Estimates, from a fitted model

The ML-estimated thermal conductivity κ of Zr₀.₉Sc₀.₁O₁.₉₂₆ is 5.4 W/(m K) (room temperature). The ML-estimated maximum zone-centre phonon frequency of Ag₄PSb₆SiSn₄ is 327 cm⁻¹ (room temperature).